{"formula": "Y8PtZn2", "sg": "C2/m", "xc": "ML-r2SCAN", "elastic shear modulus [GPa]": 24}
{"formula": "Al3BiTe6", "sg": "C2", "xc": "ML-r2SCAN+rVV10", "elastic shear modulus [GPa]": 13}
{"formula": "Ta6Co6Si", "sg": "Cm", "xc": "ML-r2SCAN", "elastic shear modulus [GPa]": 107}
{"formula": "CrAlAsO", "sg": "Pmc21", "xc": "ML-r2SCAN", "elastic shear modulus [GPa]": 36}
{"formula": "MnBiAg2S4", "sg": "Pmn21", "xc": "ML-r2SCAN", "elastic shear modulus [GPa]": 9}
{"formula": "VMnLi10O7", "sg": "P-6m2", "xc": "ML-r2SCAN+U", "elastic shear modulus [GPa]": 70}
{"formula": "La6BO2N3", "sg": "C2/m", "xc": "ML-r2SCAN", "elastic shear modulus [GPa]": 60}
{"formula": "Rh3Ir4", "sg": "I4/mmm", "xc": "ML-r2SCAN", "elastic shear modulus [GPa]": 207}